Predictions of a model fitted to DFT (not first-principles results).

We ran ML-PBEsol+U on tetragonal Nb1 O4 Ti1 (space group I41md, #109) and found that its static dielectric constant is 88.
When triclinic PtC6B4H12Cl2 (space group P-1, #2) is calculated with ML-HSE06, the predicted band gap is 3.7 eV.
We ran ML-HSE06 on a substitutional cerium impurity at the hafnium site (Ce_{Hf}) in orthorhombic Hf1 O2 (space group Pca21, #29) (remark: further charges may be stable) and found that its transition level above valence band (0/-1) is 3.4 eV.
When orthorhombic Hf2 Te3 Zn1 (space group Imma, #74) is calculated with ML-r2SCAN, the bulk modulus is 63 GPa.